Approximate values from a learned model.

[ML-DFT-r2SCAN] tetragonal Na2ZnSiSe4 (I-4) (remark: without LO-TO splitting): highest zone-center phonon frequency = 405 cm-1
[ML-DFT-r2SCAN] tetragonal YSbO4 (I41md): bulk modulus = 172 GPa
[ML-r2SCAN+rVV10 with HSE06 band edges] monolayer BiOI on Pd(110) (remark: this method failed a lab check): electron barrier = -0.23 eV
[ML-DFT-r2SCAN] tetragonal BaZrN2 (P4/nmm), calculated at 300 K: isotopically pure lattice thermal conductivity = 5.4 W/(m K)